# Machine-learning estimates for real and hypothetical materials

According to ML-r2SCAN+rVV10, melt-quenched amorphous Bi58Se32Te10 (remark: a learned potential made the glass) has a formation energy of -0.17 eV atom⁻¹.
At the ML-r2SCAN and r2SCAN+rVV10 level, monoclinic TlAl2As3 (Cc, #9) shows an ε(0) of 13.5.
At the ML-r2SCAN level, the tetragonal CaCu9Al4(001) surface (I4/mcm, #140) shows a work function Φ of 3.63 eV.
At the ML-r2SCAN+rVV10 level, melt-quenched amorphous Al0.8Hf0.2OxNy (N/(N+O) = 0.05) (remark: a learned potential made the glass) shows a mass density of 4.83 g/cm³.
At the ML-r2SCAN level, orthorhombic Cu3Ti2O7 (Cmc21, #36) shows a lattice contribution to the thermal conductivity at 300 K (directional average, single isotope per element, r2SCAN + BTE) of 3.3 W m-1 K-1.
According to ML-r2SCAN, monoclinic CsK3Sb2O5 (Cm, #8) has an effective mass (holes) of 5.0 m0.
At the ML-r2SCAN+rVV10 level, tetragonal K2NiH4 (P42/mnm, #136) (remark: without LO-TO splitting) shows an ω_max(Γ) of 1882 cm-1.
According to ML-r2SCAN+rVV10, BeSe(100) [F-43m] covered by CoSi(100) [P213], lattice match 2 (remark: this method failed a lab check) has a work of separation (WoS) of 1.34 J/m2.
At the ML-r2SCAN+rVV10 level, Al(001) on B-ended TaB2(0001) (aluminium diboride structure) (remark: this method failed a lab check) shows an interfacial cleavage energy of 2.48 J/m2.
According to ML-r2SCAN+rVV10, melt-quenched amorphous Ag23Te77 (remark: a learned potential made the glass) has a mass density of 6.64 g/cm³.
According to ML-r2SCAN, tetragonal Cd4Ta3W2Au5 (P4/mmm, #123) has a bulk modulus K of 141 GPa.
At the ML-r2SCAN+rVV10 with HSE06 band edges level, the single-layer ZrNCl/Rh(100) interface (remark: this method failed a lab check) shows an electron Schottky barrier of 0.16 eV.
According to ML-r2SCAN, triclinic Ce7GdNi35Bi8Pt5 (P-1, #2) has a plasma frequency of 1.81 eV.
At the ML-r2SCAN level, hexagonal Nb4VN6 (P6322, #182) shows a predicted bandgap energy of 0.00 eV.
According to ML-r2SCAN, monoclinic HfTa3N6 (P21/m, #11) has a bulk modulus K of 295 GPa.
According to ML-r2SCAN+rVV10, a stack of two LiNH3I monolayers (remark: this method failed a lab check) has a reversible work of separation per unit interface area of 0.272 J/m2.
At the ML-r2SCAN+rVV10 level, Ra3Mo3Se8S (P21/m) (remark: without LO-TO splitting) shows an ω_max(Γ) of 408 cm-1.
According to ML-r2SCAN+rVV10 with HSE06 band edges, Y(0001)/corundum-structured Al2O3(01−12) has an electron Schottky barrier of 3.03 eV.
At the ML-r2SCAN level, hexagonal Ca2MgNb3N7 (P63, #173) shows an electron effective mass of 1.40 m0.
According to ML-r2SCAN, tetragonal La5Ag2Sb (I4/mcm, #140) has a plasma frequency of 2.01 eV.
According to ML-r2SCAN, orthorhombic Ni5CuZn2 (Pbam, #55) has a formation enthalpy of -0.09 eV atom⁻¹.
At the ML-r2SCAN+rVV10 level, orthorhombic inverse perovskite Ca3SiO (Pnma, #62) shows an effective mass (holes) of 0.210 m0.
According to ML-r2SCAN, W3Pd on amorphous ZrO2 (remark: a learned potential made the glass; this method failed a lab check) has an effective work function (EWF) of 4.16 eV.
According to ML-r2SCAN, orthorhombic K11Zr24N36 (Pmmm, #47) has a shear modulus of 74 GPa.